Learned estimates of DFT results (not first-principles results)

ML-r²SCAN+rVV10 gives a-MgSiOxNy (Mg:Si = 51:49, O:N = 59:41) (remark: a learned potential made the glass) a modulus of elasticity in tension of 144 GPa.
ML-r2SCAN gives Ni0.48Zn0.33Ta0.19 amorphous alloy (remark: a learned potential made the glass; the modulus is about 15% above a fully relaxed glass's) a modulus of elasticity in tension of 120 GPa.
ML-r2SCAN gives Co0.41Fe0.4B0.19 amorphous alloy (remark: a learned potential made the glass; the modulus is about 15% above a fully relaxed glass's) a modulus of elasticity in tension of 177 GPa.
ML-r²SCAN+rVV10 predicts that a-Ge0.06As0.05Te0.78S0.11 (remark: a learned potential made the glass) has a modulus of elasticity in tension of 18.8 GPa.
ML-r²SCAN+rVV10 predicts that a-GaYOxNy (Ga:Y = 75:25, O:N = 87:13) (remark: a learned potential made the glass) has a modulus of elasticity in tension of 113 GPa.
ML-r²SCAN+rVV10 predicts that a-Sb0.12Te0.09Se0.79 (remark: a learned potential made the glass) has a modulus of elasticity in tension of 14.8 GPa.
ML-r²SCAN+rVV10 gives a-Te0.63Al0.37O1.815 (remark: a learned potential made the glass) a modulus of elasticity in tension of 57 GPa.
ML-r²SCAN+rVV10 predicts that amorphous N48Si52 at 2.308 g/cm³ (remark: a learned potential made the glass) has a modulus of elasticity in tension of 147 GPa.
ML-r²SCAN+rVV10 gives a-Si0.54Ge0.21Ti0.19Sc0.06O1.97 (remark: a learned potential made the glass) a modulus of elasticity in tension of 60 GPa.
ML-r²SCAN+rVV10 gives a-Hf0.46Ge0.32Sr0.22O1.78 (remark: a learned potential made the glass) a modulus of elasticity in tension of 92 GPa.
ML-r²SCAN+rVV10 predicts that a-Hf0.85Zr0.08La0.07O1.965 (remark: a learned potential made the glass) has a modulus of elasticity in tension of 143 GPa.
ML-r²SCAN+rVV10 gives a-B-Si-H (31 at.% Si and 19 at.% H, balance B, ρ = 2.411 g/cm³) (remark: a learned potential made the glass) a modulus of elasticity in tension of 177 GPa.
ML-r²SCAN+rVV10 gives a-SiTaOxNy (Si:Ta = 52:48, O:N = 72:28) (remark: a learned potential made the glass) a modulus of elasticity in tension of 106 GPa.
ML-r²SCAN+rVV10 gives a-Ti0.47Al0.29Ta0.24O1.975 (remark: a learned potential made the glass) a modulus of elasticity in tension of 119 GPa.
ML-r²SCAN+rVV10 predicts that amorphous Fe92Al8 oxide (remark: a learned potential made the glass) has a modulus of elasticity in tension of 107 GPa.
ML-r²SCAN+rVV10 gives a-Ge0.37Sb0.35Se0.28 (remark: a learned potential made the glass) a modulus of elasticity in tension of 36.0 GPa.
ML-r²SCAN+rVV10 gives a-Te0.69Nb0.18Sc0.13O2.025 (remark: a learned potential made the glass) a modulus of elasticity in tension of 54 GPa.
ML-r²SCAN+rVV10 predicts that amorphous Al95H5 at 2.207 g/cm³ (remark: a learned potential made the glass) has a modulus of elasticity in tension of 91 GPa.
ML-r²SCAN+rVV10 predicts that a-Zn0.66Si0.19In0.15O1.265 (remark: a learned potential made the glass) has a modulus of elasticity in tension of 90 GPa.
ML-r²SCAN+rVV10 gives a-La0.6Ti0.23Ga0.1Bi0.07O1.615 (remark: a learned potential made the glass) a modulus of elasticity in tension of 84 GPa.
ML-r²SCAN+rVV10 predicts that Al–Y–Zr–O glass (29.2 at.% Al, 7.5 at.% Y, 2.8 at.% Zr and 60.6 at.% O) (remark: a learned potential made the glass) has a modulus of elasticity in tension of 139 GPa.
ML-r2SCAN predicts that a-W0.58Si0.18P0.24 (remark: a learned potential made the glass; the modulus is about 15% above a fully relaxed glass's) has a modulus of elasticity in tension of 211 GPa.
ML-r²SCAN+rVV10 predicts that amorphous Ag24Te67Se9 (remark: a learned potential made the glass) has a modulus of elasticity in tension of 29.5 GPa.
ML-r²SCAN+rVV10 predicts that amorphous Al38Hf31Au31 oxide (remark: a learned potential made the glass) has a modulus of elasticity in tension of 114 GPa.